Predictions of a model fitted to DFT for possibly hypothetical materials (not calculations).

ML-r2SCAN+rVV10 run on tetragonal NbRu(101) on a SnSe(010) [Cmcm] substrate (remark: this method failed a lab check) finished: work of separation = 1.92 J/m²
ML-r2SCAN+rVV10 run on monoclinic Ta2O5(100) on a Ca4As2S(101) [I4/mmm] substrate (remark: this method failed a lab check) finished: work of separation = 1.19 J/m²
ML-r2SCAN+rVV10 run on orthorhombic Na2PtO2(011) on a cubic In2O3(110) substrate (remark: this method failed a lab check) finished: work of separation = 1.48 J/m²
ML-r2SCAN+rVV10 run on tetragonal VNi3(112) on a cubic Cu3TaSe4(110) substrate (remark: this method failed a lab check) finished: work of separation = 1.87 J/m²
ML-r2SCAN+rVV10 run on trigonal Ho2O2Se(01-11) on a cubic Ta(100) substrate, coincidence cell 2 (remark: this method failed a lab check) finished: work of separation = 1.79 J/m²
ML-r2SCAN+rVV10 run on Pmmn CuTe(001) on Fm-3m NiO(100) (remark: this method failed a lab check) finished: work of separation = 0.54 J/m²
ML-r2SCAN+rVV10 run on monoclinic Cu2GeSe3(010) on a trigonal HfS2(0001) substrate (remark: this method failed a lab check) finished: work of separation = 0.22 J/m²
ML-r2SCAN+rVV10 run on trigonal La2O3(0001) on a cubic MgAu(110) substrate (remark: this method failed a lab check) finished: work of separation = 1.17 J/m²